# Neural-network predictions for materials that may not exist (not calculations)

Calculations on the (101) surface of triclinic Co8Rh8Pt7Cu (P1, #1) with an ML model of the study of adsorption in HSE06+D4 (starting from r2SCAN's structures) yield an E_ads(H) from HSE06+D4 of -0.76 eV.

With ML-BEEF-vdW, on RPBE's structures, we obtain for the (20-21) surface of hexagonal OsPdSi (P-62m, #189) an adsorption energy ΔE_H calculated with the BEEF-vdW functional of -0.57 eV.

Calculations on the (120) surface of orthorhombic IrRhPdS4 (Imma, #74) with ML-RPBE yield an adsorption energy of atomic hydrogen at the GGA-RPBE level of -0.36 eV.

Calculations on the (100) surface of SrYb2O4 (Pnma) with ML-RPBE yield an adsorption energy of atomic carbon at the GGA-RPBE level of 4.11 eV.

Calculations on the (011) surface of ZnCo3Cu3SnRu4 (Imm2) with ML-RPBE yield an adsorption energy of atomic hydrogen at the GGA-RPBE level of -0.47 eV.

With ML-DFT (r2SCAN), we obtain for the (010) surface of orthorhombic AlRh5Sc6 (Immm, #71) a sulfur adsorption energy calculated with the r²SCAN functional of -3.09 eV.

Calculations on the (100) surface of monoclinic Ta5UC4 (C2/m, #12) with an ML model of the study of adsorption in HSE06 (starting from r2SCAN's structures) yield a HSE06 adsorption energy of CO of -3.29 eV.

With an ML model of the study of adsorption in HSE06 (starting from r2SCAN's structures), we obtain for the (001) surface of tetragonal PdAg7Co14Ga2La36 (P4/mmm, #123) an adsorption energy E_ads of S at the HSE06 level of -3.35 eV.